Estimated by a model fitted to DFT

Compound & Functional & Remark & Work of separation W$_{sep}$ [J/m2] \\
\hline
film of Co(0001) on corundum-type In$_2$O$_3$(0001) & ML-r2SCAN+rVV10 & this method failed a lab check: a work of adhesion's change between two substrates & 1.34 \\
tetragonal MnPt(110)/hexagonal Mo$_2$GaC(0001) junction & ML-r2SCAN+rVV10 & - & 4.56 \\
P-62m TaN(10-10) on Pm-3m MgAu(110) & ML-r2SCAN+rVV10 & - & 2.73 \\
cubic Ti$_2$C(111)/cubic CoSi(111) junction & ML-r2SCAN+rVV10 & - & 5.14 \\
Pnnm InS(101) on P63/mmc K3Sb(0001) & ML-r2SCAN+rVV10 & - & 0.9 \\
film of Cu(111) on BeO(10$\bar{1}$0) & ML-r2SCAN+rVV10 & this method failed a lab check: a work of adhesion's change between two substrates & 0.67 \\
P63/mmc Mg(0001) on P4/mmm NbIr(101) & ML-r2SCAN+rVV10 & - & 2.57 \\
Pm-3m MgAg(110) on I41/amd Mo2N(100) & ML-r2SCAN+rVV10 & - & 2.22 \\
cubic Co$_2$FeGa(111)/monoclinic Ta$_2$Se$_3$(10$\bar{1}$) junction & ML-r2SCAN+rVV10 & - & 1.65 \\
Pm-3m HoTl(111) on P-3m1 SnS2(0001) & ML-r2SCAN+rVV10 & this method failed a lab check: work of separation & 2.69 \\
film of Cu(001) on Y$_2$Si$_2$O$_7$(111) & ML-r2SCAN+rVV10 & this method failed a lab check: a work of adhesion's change between two substrates & 0.92 \\
cubic CoSi(111)/hexagonal ZnO(10$\bar{1}$0) junction & ML-r2SCAN+rVV10 & this method failed a lab check: work of separation & 2.14 \\
hexagonal Hf(10$\bar{1}$0)/cubic Rh(100) junction & ML-r2SCAN+rVV10 & - & 6.11 \\
cubic Fe(110)/rhombohedral RbErS$_2$(10$\bar{1}$4) junction & ML-r2SCAN+rVV10 & this method failed a lab check: work of separation & 1.43 \\
Cmcm NiB(010) on Fm-3m BaSe(100) & ML-r2SCAN+rVV10 & this method failed a lab check: work of separation & 0.81 \\
hexagonal Tl(10$\bar{1}$0)/orthorhombic PtSi(011) junction & ML-r2SCAN+rVV10 & - & 1.49 \\
cubic Xe(110)/tetragonal CdGeAs$_2$(100) junction & ML-r2SCAN+rVV10 & - & 0.16 \\
cubic Cs(111)/orthorhombic SrSn(010) junction & ML-r2SCAN+rVV10 & - & 0.24 \\
film of Ca(111) on ZnTiO$_3$(10$\bar{1}$4) & ML-r2SCAN+rVV10 & this method failed a lab check: a work of adhesion's change between two substrates & 1.87 \\
rhombohedral Bi$_4$Se$_3$(0001)/cubic SrSe(100) junction & ML-r2SCAN+rVV10 & this method failed a lab check: work of separation & 0.35 \\
cubic CsPbBr$_3$(100)/orthorhombic FeP$_2$(101) junction & ML-r2SCAN+rVV10 & - & 0.79 \\
hexagonal Tc(10$\bar{1}$0)/rhombohedral Ti$_8$C$_5$(01$\bar{1}$5) junction & ML-r2SCAN+rVV10 & - & 4.06 \\
cubic MgPd(100)/cubic RbBr(110) junction & ML-r2SCAN+rVV10 & this method failed a lab check: work of separation & 0.57 \\
film of Ni(001) on LiYF$_4$(101) & ML-r2SCAN+rVV10 & this method failed a lab check: a work of adhesion's change between two substrates & 0.62 \\
Pm-3m NbO(100) on P63/mmc Hf3Al3C5(0001) & ML-r2SCAN+rVV10 & - & 2.84 \\
cubic Na$_2$Se(110)/cubic InSb(110) junction & ML-r2SCAN+rVV10 & - & 0.77 \\
monoclinic TiS$_3$(10$\bar{1}$)/orthorhombic LaYO$_3$(100) junction & ML-r2SCAN+rVV10 & - & 0.79 \\
film of La(111) on MoB(112) & ML-r2SCAN+rVV10 & this method has passed no lab check, and failed one on pairs that react & 3.14 \\
hexagonal Sr(10$\bar{1}$0)/orthorhombic Cu$_3$Sn(021) junction & ML-r2SCAN+rVV10 & - & 1.85 \\
rhombohedral Ba$_3$P$_2$O$_8$(0001)/hexagonal BeO(0001)A junction & ML-r2SCAN+rVV10 & - & 1.68 \\
orthorhombic SiSe$_2$(010)/orthorhombic AgCu$_2$PS$_4$(010) junction & ML-r2SCAN+rVV10 & - & 0.24 \\
hexagonal YSF(10$\bar{1}$0)/cubic VFeSb(110) junction & ML-r2SCAN+rVV10 & - & 1.47 \\